According to ML-r²SCAN, amorphous (ZnO)$_{0.518}$(SiO$_2$)$_{0.446}$(In$_2$O$_3$)$_{0.036}$ (remark: a learned potential made the glass) has an ε$_s$ of 8.

At the ML-r²SCAN level, amorphous (Ta$_2$O$_5$)$_{0.802}$(Al$_2$O$_3$)$_{0.085}$(HfO$_2$)$_{0.113}$ (remark: a learned potential made the glass) shows an ε$_s$ of 17.